Output of a DFT surrogate for known or invented materials:

According to ML-r2SCAN meta-GGA, a neutral Al vacancy in Al2SiO5 (Pnnm) (Al-rich) has a formation energy of 13.3 eV.

According to ML-r2SCAN meta-GGA, Mo$_{2}$BaLi$_{2}$O$_{8}$ (101) (C2/c) has a surface energy of 0.4 J/m².

According to ML-r²SCAN+rVV10, FeSiTe$_{3}$ (R-3) has an electron effective mass of 1.4 electron masses.

According to ML-r²SCAN+U, MnF$_{2}$ (P4$_{2}$/nmc) (remark: without LO-TO splitting) has a highest zone-center phonon of 429 cm⁻¹.

At the ML-r2SCAN meta-GGA level, glassy iron-cobalt-phosphorus (87 at.% Fe, 6 at.% Co and 7 at.% P) (remark: a learned potential made the glass) shows a formation energy of 0.0 eV/atom.

At the ML-r2SCAN meta-GGA level, Sr$_{3}$Na$_{4}$Si$_{2}$N$_{6}$ (11-2) (C2/m) shows an ionization energy of 2.0 eV.

According to ML-r2SCAN meta-GGA, a crystalline Ti$_{3}$HfN$_{4}$ gate electrode on a-HfO$_{2}$ (remark: a learned potential made the glass) has a unrelaxed work of separation of 2.0 J/m².

At the ML-r2SCAN meta-GGA level, the (210) surface of TiCuSiO (Pnna) shows a work function of 4.2 eV.

According to ML-r²SCAN+rVV10, Zr$_{3}$SnO$_{4}$ (Pm-3m) has a bulk modulus of 176 GPa.

According to ML-r²SCAN+rVV10, ordered K$_{0.5}$Na$_{0.5}$H$_{2}$Ta$_{3}$O$_{9}$ (C2/m) has a shear modulus of 40 GPa.

According to ML-r²SCAN+rVV10 with HSE06 band edges, the orthorhombic LiC (101)/orthorhombic ScAlN$_{2}$ (010) [wurtzite (10-10)] heterointerface has a valence offset (film less substrate) of -2.0 eV.

At the ML-r2SCAN meta-GGA level, ordered Ba$_{0.5}$Sr$_{0.5}$Ru$_{2}$O$_{6}$ (P-31m) (300 K) shows an isotopically pure lattice thermal conductivity of 4 W/(m K).

At the ML-HSE06 hybrid DFT level, the point defect P_Si in BaHfSi₃O₉ (P-6c2) (remark: further charges may be stable) shows a transition level above valence band (0/-1) of 5.5 eV.

According to ML-r²SCAN+rVV10, Ca$_{5}$BaO$_{6}$ (C2/m) has an electron effective mass of 0.6 electron masses.

At the ML-DFT (PBEsol) level, MnPtGa (P63/mmc) shows a phonon-limited resistivity at 300 K of 13 μΩ cm.

At the ML-r²SCAN+U level, Co$_{2}$As$_{2}$O$_{7}$ (P2$_{1}$/c) (300 K) shows an isotopically pure lattice thermal conductivity of 2.7 W/(m K).